Approximate values from a learned model (not simulated directly)

Q: What does ML-r2SCAN+rVV10 give for amorphous In28S36Sb36 (remark: a learned potential made the glass)?
A: The average atomic coordination is 3.4.